A fitted model's guesses for known or invented materials (not first-principles results):

With ML-r2SCAN, we obtain for AlCoCuS$_{4}$ (P4$_{1}$22, no. 91) a highest phonon frequency of 418 cm-1.

With ML-r2SCAN, we obtain for RbClF$_{6}$ (R$\bar{3}$, no. 148) a highest phonon frequency of 642 cm-1.